# Output of a DFT surrogate for materials that may not exist (not simulated directly)

[ML-PBEsol] cubic TaSiB (space group #227): bulk resistivity at room temperature = 15 uOhm cm
[ML-r2SCAN] a-Si16Sc13.1Mg9.4Ti2.5O45.5N13.6 (remark: a learned potential made the glass): predicted band gap (tail states included) = 2.8 eV